* Zr3SbS8 (space group R-3m): ML-r2SCAN+rVV10 lowest plasmon excitation energy 1 eV